Estimates, from a fitted model

# ML-estimated Young's modulus [gigapascals]; ML-estimated polycrystalline bulk modulus [GPa]; ML-estimated shear modulus [GPa]; ML-estimated melting temperature [K]; ML-estimated volume per atom [Å³]
AlB2Ir2 272 254 108 1806 10.9
Zr0.3Ti0.7C0.964 428 231 178 3261 11.3
La2PdO5 143 132 54 1939 14.5
lutetium monogermanide 153 96 61 1990 21
MnAlGa2 (Fm-3m) 136 94 53 990 15.0
Ti0.61Zr0.39B 378 189 157 2511 11.8
NbVFe 218 208 79 1740 14.2
Ti0.51W0.49C (Fm-3m) 521 329 224 3210 10.1
Sm2Tc2O7 209 176 83 2066 12.4
Ta0.07V0.93C 459 289 205 2965 9.4
Pt0.92Rh0.08 177 276 66 1853 14.9
Fe0.21Rh1.79 340 250 134 1929 13.7
Ti3AlN 232 155 91 2110 13.9
SRu2O6 144 123 54 1184 11.3
KYNaCl3O10 35.5 29.1 14.1 681 15.2
HfNbTaTiV0.6Re0.4C5 469 279 196 2898 11.0